Estimates for ideal, clean interfaces

Q: What does ML-predicted r²SCAN+rVV10 give for hafnium diboride (0001) [P6/mmm] on a boron subarsenide (01-12) [R-3m] substrate (remark: this method failed a lab check: work of separation)?
A: The work of separation is 5.24 J/m².

Task: estimate the ML-predicted r²SCAN+rVV10 result for zinc aluminum telluride (100) [I-4] on a silver zinc tin sulfide (110) [I-42m] substrate.
Answer: work of separation 0.45 J/m²

Task: estimate the ML-predicted r²SCAN+rVV10 result for I-42d MgSiAs2(101) on P42/mnm MgSb2O6(101).
Answer: work of separation 1.38 J/m²

Task: estimate the ML-predicted r²SCAN+rVV10 result for Ti(0001) on Al-ended LiAlO2(101) (γ-LiAlO2 structure) (remark: this method failed a lab check: a work of adhesion's change between two substrates).
Answer: work of separation 2.57 J/m²